ML-r2SCAN predicts that NaLi5Rh8Al10 (P4mm) has an estimated bandgap of 0.00 eV.
ML-r2SCAN gives TiPd5Au4 (Amm2) an estimated bandgap of 0.00 eV.